Estimated by a model fitted to DFT

ML-predicted r2SCAN+rVV10 gives a film of ThTe (100) (Pm-3m) on Ir (100) (Fm-3m) a work of separation of 6.24 J/m2.
ML-predicted r2SCAN+rVV10 gives a film of LiPd (10-10) (P-6m2) on SrMg2Sb2 (0001) (P-3m1) (remark: this method failed a lab check: work of separation) a work of separation of 1.92 J/m2.
ML-predicted r2SCAN+rVV10 predicts that a film of Ag (110) (Fm-3m) on Cr3C2 (100) (Pnma) has a work of separation of 2.56 J/m2.
ML-predicted r2SCAN+rVV10 gives I41md NbP(001) on P42/mnm MgF2(101) (remark: this method failed a lab check: work of separation) a work of separation of 1 J/m2.